Estimated by a model fitted to DFT

bixbyite In2O3, nearest-neighbor pair of Zn substituting for In and an Y_In substitution / ML-HSE06 / equilibrium binding energy at mid-gap 0.08 eV
hexagonal La2O3, F at a site normally held by O paired with P occupying one O site at nearest-neighbour distance / ML-HSE06 / charge-neutral pair binding energy 2.62 eV
alpha-quartz SiO2 (P3221), As_O-Cu_Si complex / ML-predicted HSE06 / binding energy (attraction positive) for As_O(-1) + Cu_Si(-3) → As_O–Cu_Si(-4) -0.85 eV
GeO2, As atom at an interstitial site in charge state +1, rutile / estimated r2SCAN / hopping barrier for long-range diffusion 0.93 eV
molybdenite (MoS2) (P63/mmc), nearest-neighbor pair of chlorine on the sulfur site and beryllium replacing a molybdenum atom / surrogate HSE06 (remark: shallow levels aren't counted) / ε(-1/-2) − E_V 0.87 eV
germanium, 1NN complex of the H interstitial with one Li atom in an interstitial position / ML-HSE06 / binding energy in the neutral charge state 1.44 eV
Al2O3, Bi_i^+5, corundum / ML-predicted r2SCAN / energy barrier for diffusion (excluding formation) 4.62 eV
Cu2O (Pn-3m), Ti at a site normally held by Cu with one Re atom in place of a host Cu atom as its nearest neighbour / estimated HSE06 (remark: shallow levels aren't counted) / +2/+1 thermodynamic level (from VBM) 1 eV
wurtzite ZnO, nearest-neighbor pair of a Ga_O substitution and fluorine on the oxygen site / ML-predicted HSE06 / binding energy (positive if they attract) (between neutral defects) 2.2 eV
bixbyite Y2O3, indium in place of one yttrium atom paired with an yttrium atom at an interstitial site / surrogate HSE06 / binding energy (positive if they attract) (In_Y(0) + Y_i(0) → In_Y–Y_i(0)) 1.6 eV
TiN, vacancy-mediated Nb_N (V_N partner), rock-salt / surrogate r2SCAN / hopping barrier for long-range diffusion 3.75 eV
sinoite (Si2N2O), nearest-neighbor pair of a chromium interstitial and substitutional hafnium on the silicon sublattice / surrogate HSE06 / binding energy when E_F lies at mid-gap 0.43 eV
TiO2, F_i^+1, rutile / ML-r2SCAN / kinetic barrier to long-range diffusion 1.51 eV
4H-SiC, one Al atom in place of a host Si atom adjacent to a single La atom replacing Si / surrogate HSE06 / energy gain upon Al_Si(-1) + La_Si(-1) → Al_Si–La_Si(-2) -0.4 eV
β-Si3N4, S substituting for N with the Ta-on-Si substitution as its nearest neighbour / surrogate HSE06 (remark: shallow levels aren't counted) / transition level above valence band (0/-1) 4.64 eV
diamond cubic Si (Fd-3m), vacancy left by a missing Si atom with interstitial Be as its nearest neighbour / ML-HSE06 / complex binding energy, v_Si(0) + Be_i(0) → v_Si–Be_i(0) 2.3 eV